Calculated results with some random noise added

Within approximate HSE06, a Ti-on-Hf substitution adjacent to a Hf vacancy in o-hafnia [Pca2$_{1}$] (remark: Ti_Hf–v_Hf(-5) may not be converged; Ti_Hf–v_Hf(-6) may not be converged; Ti_Hf–v_Hf can rearrange into a lower defect) is found to have a trap level E$_{t}$ − E$_{v}$ (6-/5-) of 6.42 eV.